Values estimated by a neural network for real and hypothetical materials

AlGaNa2S4 (space group I-4), antisite S on the Al sublattice; ML-r2SCAN+rVV10 with HSE06 band edges (remark: further charges may be stable); transition level above valence band (0/-1) 1.75 eV
ZnP4 (space group P4_12_12), C on the P site; ML-r2SCAN with HSE06 band edges (remark: further charges may be stable); transition level above valence band (0/-1) 0.30 eV
ZnMg2Se2S (space group Cmc2_1), Co on the Mg site; ML-DFT-HSE06 (remark: further charges may be stable); transition level above valence band (0/-1) 3.05 eV
Be4Al2Si2O11 (space group C2), Al on Be's site; ML-DFT-HSE06 (remark: further charges may be stable); transition level above valence band (0/-1) 7.00 eV